Crystal	Space group	Method	Electron effective mass [m_e]
CsLuS2	P63/mmc, no. 194	ML-HSE06	0.46
CaY9Ti3VGe2O24	C2/c	ML-r²SCAN+U	10.2
Si2OF2	C2/m, no. 12	ML-r²SCAN+rVV10	1.07
Rb2BaAg2Sb2	R-3m, no. 166	ML-r²SCAN+rVV10	0.38
Nb2AlInO8	Pm, no. 6	ML-r²SCAN+rVV10	1.83
Na3Sr3AlAs4	P63mc, no. 186	ML-r²SCAN+rVV10	0.242
Rb10LiBe2GaSb6	Cc	ML-r²SCAN+rVV10	0.55
Ca7Co4O13	P21/c	ML-r²SCAN+U	14.3
BeGa2S4	I-4, no. 82	ML-HSE06 + spin-orbit coupling	0.44
KCs2RhH6	P-3m1, no. 164	ML-r²SCAN	0.90
NaAgSiF6	Immm, no. 71	ML-r²SCAN	0.65
Ba6Ga2TeO12	P1	ML-r²SCAN+rVV10	0.56
RbCaBr6	P-1, no. 2	ML-r²SCAN+rVV10	5.1
Na2Li2GeO4	P-1, no. 2	ML-r²SCAN	0.49
RbCaAtCl2	P4/mbm, no. 127	ML-r²SCAN+rVV10	0.37
RbCoBr3	P63/mmc, no. 194	ML-r²SCAN+U+rVV10	21.7